Machine-learning estimates for possibly hypothetical materials (not calculations).

When Sr3Al2O6 (tristrontium aluminate) in C2/c, no. 15 is calculated with ML-DFT-HSE06, the predicted electronic band gap is 5.03 eV. When Ba15ZnO16 in Cm, no. 8 is calculated with ML-HSE06+D3, the predicted electronic band gap is 3.58 eV. We ran ML-DFT-HSE06 on Sc8Mn2InGaSb16 in F-43m and found that its predicted electronic band gap is 0.00 eV. We ran ML-DFT-HSE06 on Sr3Bi2Se6 in R-3m, no. 166 and found that its predicted electronic band gap is 1.31 eV. When Mg3TaTi20N27 in Cm, no. 8 is calculated with ML-DFT-HSE06, the predicted electronic band gap is 0.00 eV. When HgSc2O4 in Fd-3m, no. 227 is calculated with ML-GW (G0W0@HSE06), the predicted electronic band gap is 3.56 eV. We ran ML-DFT-HSE06 on RuOClF in Imm2, no. 44 and found that its predicted electronic band gap is 1.67 eV. When CsSnBi in C2221, no. 20 is calculated with ML-DD-r2SCANH with spin-orbit coupling, the predicted electronic band gap is 1.29 eV. When Ba2Pb2ZnO7 in P-421m is calculated with ML-DD-r2SCANH, the predicted electronic band gap is 3.04 eV. We ran ML-GW (G0W0@r2SCAN) on KRb4TbCr2W4O22 in P212121, no. 19 (remark: 4f levels left out) and found that its predicted electronic band gap is 5.88 eV. We ran ML-DFT-HSE06 on LiKB2Cl8 in P63/mcm, no. 193 and found that its predicted electronic band gap is 6.92 eV. We ran ML-DFT-HSE06 on ScInO3 in R3c and found that its predicted electronic band gap is 4.57 eV. When W3MoTe2Se6 in Cmm2, no. 35 is calculated with ML-DD-r2SCANH with spin-orbit coupling, the predicted electronic band gap is 1.12 eV. When LuAs5O14 in Cmme, no. 67 is calculated with ML-DFT-HSE06, the predicted electronic band gap is 3.20 eV. We ran ML-DFT-HSE06 on TlSmP2S7 in Fmmm, no. 69 (remark: 4f levels left out) and found that its predicted electronic band gap is 3.13 eV. When ZnMgSi in Pnma, no. 62 is calculated with ML-GW (G0W0@HSE06), the predicted electronic band gap is 0.18 eV.